Estimates, from a fitted model

For each compound: ML-estimated band gap [electronvolts]; ML-estimated atomic volume [Å³ per atom]
Fe0.95Cr0.05Cl3 (R-3, rhombohedral) | 1.96 23.4
Cr2K3LiO8 | 2.75 15.73
Ti0.97Sn0.03O2 (Pbca, orthorhombic) | 3.37 10.82
Sr8.007Ge1.843Si0.2Sb7.949Se24 | 1.10 28.1
Ba1.212Sr0.6H2.618Br | 3.07 20.6
In3S6Tm | 1.26 21.9
Ba2KSe5Sm | 1.93 31.2
K2Zn2S3 | 3.72 24.1
CeCsMgSe3 (Cmcm, orthorhombic) | 2.52 32.6
NiPt2S5 | 0.60 17.06
Hf0.8Ge0.2O2 | 5.69 10.94
La0.83Tm0.17FeO3 | 2.12 12.10
Br7H8N7P4 | 4.07 17.49
GdS6VZn2 | 1.58 20.8
Ba2BeCuO4 | 1.95 14.73
BaCa0.94Zr0.06Ga4O8 | 4.80 14.06